TiVSi2O7 (C2) / ML-r2SCAN+U / average electron effective mass: 11 m_e
LiTlO2 (I4_1/amd) / ML-DFT-r2SCAN / estimated VBM–CBM gap: 0.7 eV
Ag3PdF7 (Cm) / ML-DFT-r2SCAN / optical dielectric constant: 5.7
W2MoS6 (P63/mcm) / ML-DFT-HSE06 / estimated VBM–CBM gap: 1.5 eV
LiTaO3 (R3c), W on Ta's site / ML-DFT-HSE06 (remark: further charges may be stable) / (0/-1) level relative to the valence band maximum: 4.4 eV
CoAl2O4(111)/ZnSe(110) stack, lattice match 2 / ML-r2SCAN+rVV10 (remark: this method failed a lab check) / separation work: 0.9 J/m2
AlGaP (Al content 93.75%)/CdMgS (Cd content 68.75%), pseudomorphic on GaAs(001) / ML-HSE06 with spin–orbit coupling (remark: this method failed a lab check) / barrier height for electrons going from Al0.9375Ga0.0625P to Cd0.6875Mg0.3125S: -0.2 eV
La3Ti (P63/mmc), (10-10) surface / ML-DFT-r2SCAN / surface energy per unit area: 0.8 J/m2
In0.3125Ga0.6875P0.875Sb0.125/GaAs, pseudomorphic on In0.25Ga0.75P(001) / ML-HSE06 with spin–orbit coupling (remark: this method failed a lab check) / barrier height for holes going from In0.3125Ga0.6875P0.875Sb0.125 to GaAs: -0.1 eV
LaRh2(111)/Ti2AlC(0001) stack / ML-r2SCAN+rVV10 (remark: this method failed a lab check) / separation work: 3.3 J/m2
FeGe6Cu2 (Cmcm) / ML-DFT-r2SCAN / formation enthalpy: 0.2 eV/atom
TiTeMoHSe2 (R3m) / ML-DFT-r2SCAN / formation enthalpy: -0.7 eV/atom
AcB2PH7F3 (P1) / ML-r2SCAN+rVV10 / valence-band hole effective mass: 2.0 m_e
Ti (P6_3/mmc), isolated Ga solute atom / ML-DFT-r2SCAN / heat of solution with respect to the pure elemental solute: -1.1 eV
Ru4Cu3Co2 (P4/mmm), (110) face / ML-DFT-r2SCAN / surface energy per unit area: 2.2 J/m2
a-SiCaON (26.1 at.% Si, 15.3 at.% Ca, 40.4 at.% O and 18.1 at.% N) / ML-r2SCAN+rVV10 (remark: a learned potential made the glass) / ρ: 2.8 g/cm^3
Ag (P6_3/mmc), isolated N solute atom / ML-DFT-r2SCAN / heat of solution with respect to the pure elemental solute: 2.7 eV
amorphous tellurium aluminum scandium oxide (Al/(Te+Al+Sc) = 0.34, Sc/(Te+Al+Sc) = 0.28) / ML-DFT-r2SCAN (remark: a learned potential made the glass) / form. energy: -2.5 eV/atom
Sc4C3 (I-43d), scandium-site nickel (NiSc), in the growth environment that most promotes this defect / ML-r2SCAN with HSE06 band edges (remark: further charges may be stable) / ΔHf (EF = E_VBM + Eg/2): 2.1 eV
CdZnTe2(001) covered by Cu2Sb / ML-DFT-r2SCAN / areal energy density of the interface: 0.5 J/m2
ZnInGaSe2S2 (C2) / ML-DFT-r2SCAN / optical dielectric constant: 6.1
YPdIr2BeZn (Cm) / ML-DFT-r2SCAN / estimated VBM–CBM gap: 0.0 eV
CsInO2 (R-3m), (01-15) face, from the bulk band edges / ML-DFT-r2SCAN / ionisation energy: 3.8 eV
K3IrO7 (Cmcm), potassium diffusion via vacancies, ion charge: 3, path: the easiest / ML-HSE06 on a learned potential's paths / migration barrier: 0.5 eV